A fitted model's guesses.

MnNi3Al2 [P-3m1] was studied in ML-r2SCAN meta-GGA, where its formation energy equals -0.53 eV/atom.

C4H8N16O2 [P-1] was studied in ML-r²SCAN+rVV10, where its formation energy equals 0.05 eV/atom.

Y5Nb2 [C2/c] was studied in ML-r2SCAN meta-GGA, where its formation energy equals 0.13 eV/atom.

TiO(SO4)·I2O [P212121] was studied in ML-r2SCAN meta-GGA, where its formation energy equals -1.51 eV/atom.

Within ML-r2SCAN meta-GGA, Ca4Pt2Rh3 [C2/m] is found to have a formation energy of -0.58 eV/atom.

Within ML-r2SCAN meta-GGA, CaNi3Zn2 [P6/mmm] is found to have a formation energy of -0.26 eV/atom.

Within ML-r2SCAN meta-GGA, TiIn2Sb2 [Cmcm] is found to have a formation energy of -0.20 eV/atom.

Within ML-r2SCAN meta-GGA, Sr3Mg2Zn3CuF18 [P-1] is found to have a formation energy of -3.30 eV/atom.

Within ML-r²SCAN+rVV10, C20H16N2O2 [P-1] is found to have a formation energy of -0.08 eV/atom.

Co2HgO4 [C2/m] was studied in ML-r²SCAN+U, where its formation energy equals -0.94 eV/atom.

Within ML-r²SCAN+rVV10, Mg2InPN4 [I-42m] is found to have a formation energy of -0.88 eV/atom.

Within ML-r2SCAN meta-GGA, SrAl2IrRh2 [Pnma] is found to have a formation energy of -0.77 eV/atom.

Within ML-r²SCAN+U, SmCrGeO5 [Pbam] is found to have a formation energy of -2.78 eV/atom.

Within ML-HSE06+D3, AgIn3As2Te2 [P-4m2] is found to have a formation energy of -0.32 eV/atom.

Li2BiAsS4 [P21] was studied in ML-rev-vdW-DF2, where its formation energy equals -0.72 eV/atom.

Tl2GaI9 [C2221] was studied in ML-r2SCAN meta-GGA, where its formation energy equals -0.43 eV/atom.